hexagonal TiB₂(101̄1)/orthorhombic TlI(010), lattice match 2 | ML-r2SCAN+rVV10 (remark: this method failed a lab check) | W_sep: 0.66 J/m2
GaAs₀.₁₂₅P₀.₈₇₅/Al₀.₃₁₂₅Ga₀.₆₈₇₅As₀.₆₂₅P₀.₃₇₅ heterojunction, pseudomorphic on GaAs(001) | ML-HSE06 + spin-orbit coupling (remark: this method failed a lab check) | valence band offset ΔEv (positive if lower in Al₀.₃₁₂₅Ga₀.₆₈₇₅As₀.₆₂₅P₀.₃₇₅): 0.06 eV
Ga₂As₄Se₄S₅ (#51) | ML-r2SCAN+rVV10 | bulk modulus B: 24.9 GPa
Rb2Sn4TeI8 (I4/m) | ML-HSEsol | static dielectric constant ε0: 21.4
bcc Mo(100)/tetragonal CuInS₂(101), lattice match 2 | ML-r2SCAN+rVV10 (remark: this method failed a lab check) | W_sep: 2.94 J/m2
amorphous Al95Si5 oxide | ML-r2SCAN+rVV10 (remark: a learned potential made the glass) | density ρ: 3.14 g/cm^3
Tl2Cu2GeSe4 (Ibam) | ML-r2SCAN and r2SCAN+rVV10 | static dielectric constant ε0: 28.6
ScMg₃Ag₂ (#26) | ML-DFT-r2SCAN | shear elastic modulus: 21.1 GPa
Mg₂InSbTe₂ (#160) | ML-r2SCAN+rVV10 | electron effective mass: 0.137 m_0
amorphous SiO₂/HfO₂ interface modified by an oxide layer of 75 at.% Zr and 25 at.% Dy on a cation basis | ML-DFT-r2SCAN (remark: a learned potential made the glass; this method failed a lab check; the HfO2 is largely crystalline) | Vt shift: -0.156 V
Hf₃Ta₂C₅ (#166), pair of Ta_Hf and Hf_Ta antisite defects, charge: 0 | ML-DFT-r2SCAN | antisite pair formation energy (nearby sites): -0.01 eV
a-Zn₀.₈₆Hf₀.₁₄O₁.₁₄ | ML-r2SCAN+rVV10 (remark: a learned potential made the glass) | formation energy relative to the pure elements: -1.95 eV per atom
amorphous Fe58Mg42 oxynitride with 36% N | ML-r2SCAN with HSE06's shift (remark: a learned potential made the glass; this method failed a lab check) | predicted optical band gap (Tauc): 3.22 eV
Ti₂ZnIr₂PdRh₂ (#99) | ML-DFT-r2SCAN | E_f: -0.74 eV per atom
Am₂Bi₂Ti₃O₁₂ (#139) | ML-DFT-HSE06 | optical dielectric constant: 5.54
CsGdCdTe3 (Cmcm) | ML-r2SCAN+rVV10 (remark: without LO-TO splitting) | highest Γ-point phonon frequency: 166 cm-1
Zn3PtIn3 (C2/m), (20-1) surface | ML-RPBE | S adsorption energy (RPBE): -0.66 eV
LiWTaO6 (Pbcn), (110) surface, from the bulk band edges | ML-DFT-r2SCAN | ionization potential (IP): 8.57 eV
a-SiBAlSrOxNy (Si:B:Al:Sr = 67:16:11:6, O:N = 89:11) | ML-r2SCAN+rVV10 (remark: a learned potential made the glass) | elastic modulus: 71 GPa
(0001) Zn₂Mo₃O₈ surface (#166) | ML-DFT-r2SCAN | surface energy σ: 0.77 J/m2
Be₂As₂O₇ (#2) | ML-DFT-r2SCAN | hole effective mass: 3.9 m_0
stack of two VFeTe₃ monolayers | ML-r2SCAN+rVV10 (remark: this method failed a lab check) | work of separation W_sep: 0.332 J/m2
NaCaSbO4 (Cmc21) | ML-r2SCAN+rVV10 | electron effective mass: 0.44 m_0
LiCoO₂ (#62) | ML-DFT-r2SCAN | bulk modulus B: 179 GPa